compound	functional	remark	result
amorphous Hf82Zr9Sc7Y2 oxynitride with 13% N	ML-r2SCAN+rVV10	a learned potential made the glass	Young modulus 153 GPa
cubic AlSb(110)/monoclinic ZrSe$_3$(001) heterojunction	ML-r2SCAN+rVV10 with HSE06 band edges	-	valence-band edge of AlSb above that of ZrSe$_3$ 0.42 eV